| Compound | Functional | Remark | Electron barrier [eV] |
|---|---|---|---|
| W2B on SiGe(110) | ML-r2SCAN with HSE06 band edges | this method failed a lab check | 0.60 |